Machine-learning estimates, not calculations

estimated HSE06 gives substitutional N on the O sublattice paired with an Y atom occupying a Ga site in β-Ga2O3 a binding energy, neutral complex from neutral partners of -0.44 eV.
ML-estimated HSE06 predicts that substitutional silver on the silicon sublattice next to germanium substituting for silicon in diamond cubic Si (space group Fd-3m) has a binding energy (attraction positive) for Ag_Si(0) + Ge_Si(0) → Ag_Si–Ge_Si(0) of 0.11 eV.
estimated HSE06 gives the 1NN complex of B occupying one Sr site with a single C atom replacing Sr in tetragonal SrTiO3 a pair binding energy (B_Sr(+1) + C_Sr(0) → B_Sr–C_Sr(+1)) of 0.71 eV.
surrogate HSE06 predicts that the Al_Zr-V_Zr pair in Hf0.5Zr0.5O2 in hafnia's polar orthorhombic form, with Hf and Zr in alternate (001) planes has an energy released by the reaction Al_Zr(-1) + v_Zr(0) → Al_Zr–v_Zr(-1) of 0.94 eV.
ML-estimated HSE06 gives Li on the Mg sublattice as a nearest neighbour of the Ge-on-Mg substitution in rock-salt MgO a neutral complex dissociation energy of 4.23 eV.
estimated HSE06 predicts that As on Se's site next to Mo on W's site in bulk 2H-WSe2 has a binding energy (positive if they attract) (As_Se(-1) + Mo_W(0) → As_Se–Mo_W(-1)) of -0.12 eV.
ML-estimated HSE06 gives Au on Si's site next to Sb on Ge's site in zinc-blende SiGe (an ordered alloy) a binding energy in the neutral charge state of 1.34 eV.
surrogate HSE06 predicts that As at an interstitial site directly beside the In-on-Al substitution in zinc-blende AlAs (space group F-43m) has a binding energy, neutral complex from neutral partners of 0.11 eV.
estimated HSE06 predicts that a single Cl atom replacing O as a nearest neighbour of In on the Zr sublattice in monoclinic ZrO2 has an association energy for Cl_O(+3) + In_Zr(+1) → Cl_O–In_Zr(+4) of 1.16 eV.
estimated HSE06 predicts that the nearest-neighbour pair of Zn substituting for Al and a single Se atom replacing O in θ-Al2O3 (space group C2/m) has a fixed-charge binding energy (q = -1) of 0.37 eV.
ML-HSE06 gives the Se_O substitutional defect next to Sr on the Hf sublattice in hafnon, HfSiO4 a binding energy associated with Se_O(+3) + Sr_Hf(0) → Se_O–Sr_Hf(+3) of 3.05 eV.
ML-estimated HSE06 predicts that the N_Si-P_Si complex in 4H-SiC has a binding energy for N_Si(-1) + P_Si(+1) → N_Si–P_Si(0) of 0.99 eV.